Estimates, from a fitted model

Columns: ML-estimated heat of formation [eV/atom]; ML-estimated thermal conductivity [W/(m K)]; ML-estimated average volume per atom [Å³]; ML-estimated θ_D [K]
NaLi2B2PF14 is -3.04 1.27 12.3 299
Sn4Mn5 is -0.08 5.6 17.7 305
Al10Cd2O17 is -3.18 6.3 11.7 588
Eu0.7Ba0.3O is -3.11 1.83 18.0 320
ErSmO3 is -3.86 2.15 14.2 400
Sr2MgAs2 is -1.19 1.47 28 269
RuIn2 is -0.15 4.33 18.8 315
CaB4 (calcium tetraboride) is -0.44 21.7 10.5 880
Fe4P2O11 is -2.05 7.4 10.9 556
CrH2 (chromium dihydride) is -0.05 20.6 6.8 637
Zn2Y3 [P42/mnm] is -0.37 6.4 25 254
RhGe3 is -0.25 10.1 16.8 347
MnTl3 is 0.07 10.6 24 112
Cd2ZrCa5N6 is -1.01 2.35 15.7 447
Ni8Ta is -0.19 40.5 11.5 410
Cd2MgI2Br4 is -1.15 0.63 31 142